NaCu$_3$Hf$_2$Se$_6$ (No. 12) by ML-DFT-HSE06 → formation energy from the elements -1.06 eV per atom
SrIF$_5$ (No. 2) by ML-PBE0 → high-frequency dielectric constant 2.19
Nd(HF)(LuF4)2F (P21/m) by ML-DFT-r2SCAN → high-frequency dielectric constant 2.43
Ta2Zr (Fmmm), (131) surface by ML-DFT-r2SCAN → work function φ 4.42 eV
AlInAs$_2$(100) [zincblende (110)] on rhombohedral MoS$_2$(0001) by ML-r²SCAN+rVV10 with HSE06 band edges → barrier height for holes going from AlInAs$_2$ to MoS$_2$ 0.33 eV
CoP$_2$O$_4$ (No. 84) by ML-r²SCAN+U → incompressibility 61 GPa
Pt$_3$Ga contact on InAs(100) by ML-DFT-r2SCAN → interfacial energy 0.50 J/m2
Mg$_4$PtAu (No. 123) by ML-DFT-r2SCAN → unscreened plasma frequency ω$_p$ from the r²SCAN functional 6.55 eV